Learned estimates of DFT results for real and hypothetical materials (not first-principles results)

Within ML-r2SCAN with hybrid band edges, amorphous B0.6Nb0.4O1.9 on monolayer MoS2 (remark: a learned potential made the glass; this method failed a lab check) is found to have a conduction band offset (barrier for electrons) of 0.91 eV.
an amorphous Zr0.8Ta0.2O2.1 gate dielectric on 1L-MoTe2 was studied in ML-r2SCAN with hybrid band edges (remark: a learned potential made the glass; this method failed a lab check), where its conduction band offset (barrier for electrons) equals 1.10 eV.
Within ML-r2SCAN with hybrid band edges, an amorphous Y2O3 gate dielectric on InAs (remark: a learned potential made the glass; this method failed a lab check) is found to have a conduction band offset (barrier for electrons) of 3.05 eV.
Within ML-r2SCAN with hybrid band edges, amorphous Si0.7Zr0.3O2 on InSb (remark: a learned potential made the glass; this method failed a lab check) is found to have a conduction band offset (barrier for electrons) of 4.18 eV.
Within ML-r2SCAN with hybrid band edges, amorphous Zr0.8Sc0.2O1.9 on SiGe3 (remark: a learned potential made the glass; this method failed a lab check) is found to have a conduction band offset (barrier for electrons) of 1.90 eV.
amorphous Zn0.8Hf0.2O1.2 on InGaAs2 was studied in ML-r2SCAN with hybrid band edges (remark: a learned potential made the glass; this method failed a lab check), where its conduction band offset (barrier for electrons) equals 0.93 eV.
an amorphous ScO1.29N0.14 gate dielectric on GaN was studied in ML-r2SCAN with hybrid band edges (remark: a learned potential made the glass; this method failed a lab check), where its conduction band offset (barrier for electrons) equals 1.50 eV.
an amorphous Mg0.7P0.3O1.84Hf0.2 gate dielectric on 1L-MoS2 was studied in ML-r2SCAN with hybrid band edges (remark: a learned potential made the glass; this method failed a lab check), where its conduction band offset (barrier for electrons) equals 3.29 eV.